Predictions of a model fitted to DFT for possibly hypothetical materials (not simulated directly).

ML-DFT (r2SCAN) gives the interface between Fe<sub>3</sub>Ir and HfSiO<sub>4</sub> (remark: a learned potential made the glass) a unrelaxed work of separation of 1.49 J/m².

an ML model of the study of adsorption in HSE06+D4 (starting from r2SCAN's structures) predicts that the (110) surface of ScNi9Sn2 (P4/mmm) has an adsorption energy of Cl by HSE06+D4 of -2.30 eV.

ML-r2SCAN+rVV10 with HSE06 band edges gives monolayer GeSe on PdBi2 (remark: this method failed a lab check) an electron barrier of 0.73 eV.

ML-DFT (r2SCAN) gives Ba<sub>2</sub>TiAl<sub>12</sub>GeO<sub>24</sub> (C2, No. 5) a mean linear thermal expansion at 300 K of 5.2 ppm/K.